Rough figures, taken from calculations and perturbed at random.

What does approximate HSE06 with spin–orbit coupling give for the CBM of InAs0.8125P0.1875 relative to InAs of the InAs–InAs1−xPx (x = 0.1875) heterointerface, coherently strained to (001)-oriented GaSb? about 0.08 eV.
The pairing energy for neutral pair from neutral constituents (energy cost of separating the pair) that approximate DFT-HSE06 assigns to a Na_Zn-F_O pair in zinc oxide (ZnO) (remark: a level of Na_Zn may be missing) is about 3.60 eV.
In this work, the Φ_Bn shift for P for Si in plane 4 (site 1, with 4 Si as neighbours) at a contact of amorphous Ti0.33Si0.67 on Si, sample 1 at the approximate HSE06 with spin–orbit coupling level is about -0.86 eV.
According to approximate DFT-HSE06, the pairing energy for Fermi level at the conduction band minimum (energy cost of separating the pair) for a H_i-N_O pair in monoclinic ZrO2 (No. 14) equals about -0.33 eV.
Estimated pairing energy for (Lu_Hf–Si_Hf)^2- from Lu_Hf^1- + Si_Hf^1- (energy cost of separating the pair) for a Si_Hf-Lu_Hf pair in baddeleyite-type HfO2 (remark: some electrons of Lu_Hf–Si_Hf(-2) may be the host's own) (approximate PBE0): about -0.15 eV.
Density functional theory with approximate DFT-r2SCAN puts the GB segregation free energy for a solid solution of bromine in tantalum at a temperature of 650 K at -1.6 eV.
Result for 1L-GaS/1L-GeH (remark: this method failed a lab check: barrier for holes), approximate r2SCAN+rVV10 with HSE06 band edges level, VBM of GeH relative to GaS: 2.09 eV.
In this work, the migration barrier within the (0 0 1) plane for nitrogen interstitial migration in lanthanum oxide (La2O3) (No. 164, hexagonal, 3+ charge state) at the approximate DFT-HSE06 level is 0.7 eV.
The entry for Mg in place of Al, Ga or In at the interface of In0.5Al0.5P on In0.5Ga0.5P(001) (1.55×10¹⁴ per cm²) records the approximate DFT-r2SCAN segregation energy E_seg from the In0.5Al0.5P interior as -0.15 eV.
Approximate DFT-HSE06 solute energy relative to the main interface site (substituted for Si, second atomic layer on the Si0.75Ge0.25 side) for Si0.75Ge0.25 on (110) Si with Ga substitution for either Ge or Si at the interface (1.19×10¹⁴ per cm²) (remark: the alloy is an ordered stand-in): 0.00 eV.
